1. orthorhombic Mo4 S4 Se3 Te1 [#47]: ML-HSE06 ε$_{inf}$ 12.7